Rough figures, taken from calculations and perturbed at random

Calculations on F on O's site next to F on O's site in ZrSiO4 (I41/amd) with approximate HSE06 (remark: F_O–F_O(0) has rearranged away from the named sites; the host may rearrange around F_O–F_O(0); the host may rearrange around F_O(-1)) yield a pairing energy ((F_{O}-F_{O})^{×} formed from F_{O}′ + F_{O}^{•}, > 0 is attractive) of 1.63 eV. Calculations on Ge at a substitutional site adjacent to Sb at a substitutional site in Si (silicon) with approximate HSE06 yield a pairing energy ((Ge_{Si}-Sb_{Si})^{•} formed from Ge_{Si}^{×} + Sb_{Si}^{•}, > 0 is attractive) of -0.11 eV. Calculations on Ga incorporated on the Mg sublattice adjacent to a Mg vacancy defect in MgO (magnesium oxide) with approximate HSE06 yield a (0/-) acceptor level above the valence band of 0.59 eV. With approximate r2SCAN, we obtain for Br diffusing interstitially in β-gallium oxide (C2/m) (q=-1) (remark: In r2SCAN a form with the displaced host atom further from the guest, or the host further rearranged, lies up to 0.2 eV below the lowest compact form) a [0 1 0] migration barrier of 0.99 eV. Calculations on C on O's site next to La on Zr's site in HfZrO4 (Pc) (an ordered alloy) with approximate HSE06 (remark: the host may rearrange around C_O–La_Zr(+3)) yield a (3+/+) transition level above the valence band of 3.83 eV. Calculations on Mg incorporated on the Ga sublattice adjacent to Mg incorporated on the Ga sublattice in GaP (gallium phosphide) with approximate HSE06 yield a pairing energy ((Mg_{Ga}-Mg_{Ga})′′ formed from Mg_{Ga}′ + Mg_{Ga}′, > 0 is attractive) of -0.63 eV. With approximate HSE06, we obtain for Li incorporated on the Be sublattice adjacent to an O vacancy defect in wurtzite beryllium oxide (remark: Li_Be–v_O(-3) is lower with its parts further apart; some electrons of Li_Be–v_O(-4) may be the host's own; Li_Be–v_O(-4) has rearranged away from the named sites; Li_Be–v_O(-4) may not be converged) a (3-/4-) transition level above the valence band of 8.73 eV. With approximate HSE06, we obtain for B incorporated on the C sublattice adjacent to a C vacancy defect in 4H-silicon carbide (P6_3mc) a pairing energy ((B_{C}-v_{C})^{×} formed from B_{C}′ + v_{C}^{•}, > 0 is attractive) of 0.91 eV.